Estimates for ideal, clean interfaces

1. orthorhombic BaAg2 (011) deposited on A15 Cr3Si (110): ML-predicted r2SCAN+rVV10 work of separation W_sep 2.24 J m⁻²
2. cubic BeS (111)A deposited on tetragonal LaOF (101): ML-predicted r2SCAN+rVV10 work of separation W_sep 1.32 J m⁻²
3. cubic PbS (110) deposited on cubic pyrochlore Ca2Nb2O7 (110): ML-predicted r2SCAN+rVV10 work of separation W_sep 0.49 J m⁻²
4. α-Ta (100) deposited on tetragonal TeO2 (100): ML-predicted r2SCAN+rVV10 (remark: this method failed a lab check: work of separation) work of separation W_sep 4.63 J m⁻²
5. fcc Cu (111) deposited on hexagonal FeSn (0001): ML-predicted r2SCAN+rVV10 work of separation W_sep 3.19 J m⁻²
6. trigonal TiSe2 (0001) deposited on monoclinic TaSb2 (20-1): ML-predicted r2SCAN+rVV10 work of separation W_sep 0.44 J m⁻²
7. hexagonal MgB2 (10-10) deposited on cubic ScPt (110): ML-predicted r2SCAN+rVV10 work of separation W_sep 3.36 J m⁻²
8. cubic CoO (100) deposited on tetragonal Bi2O2Te (112): ML-predicted r2SCAN+rVV10 work of separation W_sep 0.66 J m⁻²
9. orthorhombic SiS2 (010) deposited on tetragonal SnO2 (100): ML-predicted r2SCAN+rVV10 work of separation W_sep 0.26 J m⁻²
10. Im-3m W(100) on Fm-3m Rb2Te(111): ML-predicted r2SCAN+rVV10 (remark: this method failed a lab check: work of separation) work of separation W_sep 0.76 J m⁻²
11. Pm-3m YPt3(111) on Fm-3m NbN(100): ML-predicted r2SCAN+rVV10 work of separation W_sep 2.5 J m⁻²
12. hexagonal AuSn (0001) deposited on rhombohedral NaScO2 (10-14): ML-predicted r2SCAN+rVV10 (remark: this method failed a lab check: work of separation) work of separation W_sep 0.56 J m⁻²